Machine-learning estimates, not calculations

2H-MoS2, complex of one Mg atom in place of a host Mo atom and substitutional Ga on the Mo site at nearest-neighbour separation by ML-estimated HSE06 (remark: shallow levels aren't counted) => transition level below conduction band (-1/-2) 0.9 eV
rutile SnO2, interstitial Ni immediately neighbouring the Si_Sn substitutional defect by ML-estimated HSE06 (remark: shallow levels aren't counted) => charge transition level (+1/0) below the conduction band minimum 0.28 eV
InGaZnO4 in P2/m, 1NN complex of the Si-on-Zn substitution with Ta on the Zn sublattice, an ordered alloy by estimated HSE06 (remark: shallow levels aren't counted) => charge transition level (+2/+1) below the conduction band minimum 0.01 eV
C-type Y2O3, C_O-Te_O complex by ML-predicted HSE06 (remark: shallow levels aren't counted) => distance of the 0/-2 level below the conduction band 1.54 eV
zinc-blende GaAs in F-43m, complex of Nb replacing a Ga atom and O replacing an As atom by estimated HSE06 (remark: shallow levels aren't counted) => ε(+1/-1) measured down from the conduction band edge 0.38 eV
h-BN in P63/mmc, nearest-neighbour configuration of As occupying one N site and Fe at a site normally held by B by estimated HSE06 (remark: shallow levels aren't counted) => 0/-1 transition level relative to the CBM (downward) 1.95 eV
diamond cubic Si in Fd-3m, H at a site normally held by Si adjacent to the Cl_i defect by ML-estimated HSE06 (remark: shallow levels aren't counted) => distance of the 0/-1 level below the conduction band 0.06 eV
α-SnO in P4/nmm, In_Sn-Na_Sn pair by estimated HSE06 (remark: shallow levels aren't counted) => transition level below conduction band (-1/-2) 0.34 eV
alpha-quartz SiO2, Ba on Si's site next to Te on O's site by estimated HSE06 (remark: shallow levels aren't counted) => transition level below conduction band (-1/-2) 2.75 eV
2H-AlN, one Sr atom in place of a host Al atom as a nearest neighbour of interstitial C by surrogate HSE06 (remark: shallow levels aren't counted) => transition level below conduction band (+4/+3) 5.59 eV
cubic BAs in F-43m, Sn substituting for B paired with interstitial K by estimated HSE06 (remark: shallow levels aren't counted) => ε(+2/0) measured down from the conduction band edge 0.14 eV
α-Al2O3 in R-3c, Ge on Al's site next to Sb on Al's site by ML-predicted HSE06 (remark: shallow levels aren't counted) => depth of the -1/-3 level below the CBM 0.92 eV
bixbyite In2O3 in Ia-3, Be_In substitutional defect immediately neighbouring one C atom in an interstitial position by ML-estimated HSE06 (remark: shallow levels aren't counted) => distance of the +3/+1 level below the conduction band 0.27 eV
diamond-cubic Ge in Fd-3m, extra, interstitial Li atom beside substitutional Au on the Ge sublattice by estimated HSE06 (remark: shallow levels aren't counted) => ε(-1/-2) measured down from the conduction band edge 0.02 eV
anatase TiO2, P substituting for O paired with Sn replacing a Ti atom by ML-HSE06 (remark: shallow levels aren't counted) => CBM-referenced depth of ε(+5/-1) 1.02 eV
zircon-type HfSiO4, nearest-neighbor pair of a Mg atom occupying a Hf site and B in place of one Hf atom by ML-HSE06 (remark: shallow levels aren't counted) => charge transition level (-2/-3) below the conduction band minimum 5.32 eV
zinc-blende SiC, Ge occupying one Si site as a nearest neighbour of the Sc-on-C substitution by surrogate HSE06 (remark: shallow levels aren't counted) => ε(0/-1) measured down from the conduction band edge 0.55 eV
rock-salt MgO, complex of B replacing a Mg atom and substitutional C on the O sublattice by surrogate HSE06 (remark: shallow levels aren't counted) => +7/+5 transition level relative to the CBM (downward) 6.33 eV